Approximate values from a learned model (not simulated directly):

When Al2MgSr8 (space group Immm, orthorhombic) is calculated with ML-r2SCAN, the N(E_F) is 0.537 per eV per atom.